These calculated values have been blurred a little, so none is exact.

For indium occupying Ge or Si lattice sites at the interface of Si0.5Ge0.5 on (001)-oriented silicon (incorporated dose: 1.69x10^14 at/cm2) (remark: the alloy is an ordered stand-in), the approximate r2SCAN partition energy (inside Si0.5Ge0.5 less inside Si) is about -0.36 eV.
The approximate r2SCAN data give the segregation energy (from the interior of Si) for Li_i at the Ge/Si(111) heterointerface (incorporated dose: 1.95x10^14 at/cm2) as 0.06 eV.
The metastable transition level below conduction band (-1/-2) obtained with approximate HSE06 for H(i)-H(i) in wurtzite aluminum nitride is about 2.7 eV.
As for diffusion of oxygen-site sulfur via oxygen vacancies in rutile germanium dioxide (doubly positive), the migration barrier (within the (0 0 1) plane) with approximate HSE06 comes out at about 2.08 eV.
When V(O)-Ga(Hf) in HfZrO4 (HZO) (Pc, alloy in an ordered configuration) is treated with approximate PBE0, the transition level above valence band (-1/-2) is about 5.6 eV.
For the migration barrier (in all three dimensions) for interstitial zinc (Zn(i)) diffusion in zinc-blende gallium antimonide (net charge 0) (remark: At the lowest form or the saddle a carrier is only weakly bound, and spreads over much of the supercell), the approximate HSE06 value is about 1.3 eV.
